# Surrogate-model predictions for real and hypothetical materials (not simulated directly)

## rhombohedral HfSi₆₄ (hafnium silicide) (R3̄m)
ML-r²SCAN results
shear modulus: 64 GPa

## Ti5Ni4Ag (P4/mmm)
ML-r²SCAN results
bulk modulus: 153 GPa

## rhombohedral ordered CaAl₀.₅Ga₀.₅Te₄Au₂ (R3m), (112̄0) surface plane
ML-r²SCAN results
ionization energy: 5.16 eV

## monoclinic NaRh(SeO₄)₂ (C2/m)
ML-r2SCAN+rVV10 results
bulk modulus: 51.7 GPa

## Y₃Au on a-Al₂O₃, with 4.5 O/nm² at the interface
ML-r²SCAN results
remark: a learned potential made the glass
unrelaxed work of separation: 3.46 J/m²

## β-Ga₂O₃(010)/trinickel boride interface
ML-r²SCAN results
interface energy: 1.99 J/m²

## rhombohedral Sc-Mg-Zr compound Sc₃Mg₂Zr₂ (R3̄)
ML-r²SCAN results
formation energy: 0.03 eV/atom

## orthorhombic Pr₂MoN₄ (praseodymium molybdenum nitride) (Fddd)
ML-r²SCAN results
remark: 4f levels left out
estimated band gap: 1.56 eV

## amorphous Si85Zr15 oxynitride with 41% N
ML-r2SCAN with HSE06's shift results
remark: a learned potential made the glass; this method failed a lab check
estimated Tauc gap: 3.92 eV

## hexagonal LaSiAsO₆ (P6̄c2), La vacancy, in the growth that favours it most
ML-r2SCAN with HSE06 band edges results
remark: further charges may be stable
formation energy with Fermi level in mid gap: 2.81 eV

## trigonal BaMg₅As₄ (barium magnesium arsenide) (P3̄m1), La-on-Ba substitution
ML-r2SCAN with HSE06 band edges results
remark: further charges may be stable
transition level above valence band (+1/0): 1.38 eV

## silicon(110)/PdSn₃ interface, with segregated F
ML-r2SCAN with HSE06 band edges results
remark: this method failed a lab check
electron barrier: 0.60 eV